Estimates from a network trained on simulations for real and hypothetical materials.

formula	symmetry	system	functional	ionization energy [eV]
Sc4TiGeO10	P21	(10-1) surface	ML-DFT (r2SCAN)	6.8